| formula | symmetry | case | functional | remark | result |
|---|---|---|---|---|---|
| Na4CaGe2S6 | C2 | - | ML-r2SCAN+rVV10 | - | hole mass 2.24 m_e |
| Cd₃Hg₃In | I4mm, tetragonal | - | ML-HSE | - | estimated band gap 0.00 eV |
| AsCa₃CsSi | P4/nmm, tetragonal | cesium vacancy, in the growth that favours it most | ML-r2SCAN+rVV10 with HSE06 band edges | further charges may be stable | formation energy with Fermi level in mid gap 0.72 eV |
| Nb₄PtZn | P6/mmm, hexagonal | - | ML-r²SCAN | - | estimated band gap 0.00 eV |
| KS | P6₃mc, hexagonal | - | ML-r2SCAN+rVV10 | - | static permittivity 5.33 |
| KO₇Rb₃ | I4₁/amd, tetragonal | - | ML-r²SCAN | - | bulk modulus 24.7 GPa |
| amorphous Sc82Co18 oxynitride with 11% N | - | - | ML-r2SCAN+rVV10 | a learned potential made the glass | formation energy -3.25 eV/atom |
| Sc2Cu2O3 | C2/m | - | ML-r2SCANh | - | electronic permittivity 6.37 |
| Pd(001)/Ga-terminated Ti₂GaC(0001) interface | - | - | ML-r2SCAN+rVV10 | this method failed a lab check | work of separation 4.41 J/m² |
| GaAs0.6875P0.3125/GaAs0.8125P0.1875 on GaAs(110) | - | - | ML-HSE06 + spin-orbit coupling | this method failed a lab check | electron barrier from the first layer into the second -0.04 eV |
| Mg2Zn2In3 | Cmmm | - | ML-r²SCAN | - | plasma frequency 8.07 eV |
| F₁₃GdK₄O₃Ti₃ | C2, monoclinic | at 300 K | ML-r²SCAN | - | isotopically pure lattice thermal conductivity 0.95 W/(m K) |
| KLi3B4O8 | R-3 | - | ML-r²SCAN | without LO-TO splitting | top optical phonon 1460 cm⁻¹ |
| C₁₂H₄O₂S₅ | P1̄, triclinic | - | ML-r²SCAN | without LO-TO splitting | top optical phonon 2830 cm⁻¹ |
| monolayer SnSe2 on Al(100) | - | - | ML-r2SCAN+rVV10 with HSE06 band edges | this method failed a lab check | electron barrier 0.29 eV |
| melt-quenched amorphous Si₀.₅₅La₀.₄₅O₁.₇₈ | - | - | ML-r²SCAN | a learned potential made the glass | formation energy -3.32 eV/atom |
| a-Al₀.₈Si₀.₂O₀.₃₆N₀.₈₃ in contact with 1L WS₂ | - | - | ML-r2SCAN with hybrid band edges | a learned potential made the glass; this method failed a lab check | electron barrier 1.39 eV |
| Al₂O₃ | Pna2₁, orthorhombic | vanadium dopant on an aluminum site | ML-DD-RSH-CAM | further charges may be stable | transition level above valence band (0/-1) 5.96 eV |
| largely disordered Ti₃Pt gate on a-ZrO₂, interfacial oxygen 4.5 nm⁻² | - | - | ML-r²SCAN | a learned potential made the glass | unrelaxed work of separation 4.31 J/m² |
| Np2OCl8 | Immm | - | ML-r2SCAN+rVV10 | - | shear modulus 9.0 GPa |
| Ag₃Au₃In₁₀ | P6̄2m, hexagonal | - | ML-r²SCAN | - | plasma frequency 5.52 eV |
| Y/H-terminated diamond(110) Schottky contact | - | - | ML-r²SCAN | - | interface energy 0.04 J/m² |
| melt-quenched amorphous B₀.₄₈Ti₀.₂₉Hf₀.₂₃O₁.₇₆ | - | - | ML-r²SCAN | a learned potential made the glass | static dielectric constant 12.0 |
| PdCu/Si(111) Schottky contact, with Pd segregated at the interface | - | - | ML-r2SCAN with HSE06 band edges | this method failed a lab check | electron barrier 0.64 eV |
| cubic KCl(100)/cubic ZnS(110) | - | - | ML-r2SCAN+rVV10 with HSE06 band edges | - | valence offset (film less substrate) -1.70 eV |
| Ca₃Ge₂In₂Sr₃ | F4̄3m, cubic | - | ML-r²SCAN | - | shear modulus 21.2 GPa |
| hexagonal C(0001) on cubic CdSe(110) | - | - | ML-r2SCAN+rVV10 with HSE06 band edges | this method failed a lab check | electron barrier -0.03 eV |
| O₆Sr₂TaY | C2/m, monoclinic | neutral strontium vacancy, Sr-rich | ML-r²SCAN | - | defect formation energy 9.47 eV |
| melt-quenched amorphous silicon strontium yttrium oxynitride (Si₀.₆₉Sr₀.₁₈Y₀.₁₃O₁.₂₉₈N₀.₃₀₅) | - | - | ML-r²SCAN | a learned potential made the glass | estimated gap with tail states 3.72 eV |
| HfSSe | C2/m, monoclinic | - | ML-r2SCAN+rVV10 | without LO-TO splitting | top optical phonon 300 cm⁻¹ |
| AlBO₄Sr | Cm, monoclinic | - | ML-r²SCAN | - | static permittivity 8.5 |
| Pt(111)/HfSi(111) interface | - | - | ML-r2SCAN+rVV10 | this method failed a lab check | work of separation 4.75 J/m² |